Al4Sr (103) (I4/mmm, No. 139) | ML-r2SCAN+rVV10 | work function: 3.8 eV
Li4N6Ti2Zn3 (P3m1, No. 156) | ML-DFT-HSE06 | electronic permittivity: 7.3